# Learned estimates of DFT results for materials that may not exist (not calculations)

According to ML-r2SCAN+rVV10 shifted to the HSE06 gap, Rb4Li6AgHBr12 (space group C2/m) has a direct contribution to the absorption coefficient at 589 nm of 0.9 per μm.
According to ML-r2SCAN shifted to the HSE06 gap, LiSr3SiS7 (space group Cc) has a direct contribution to the absorption coefficient at 589 nm of 0.0 per μm.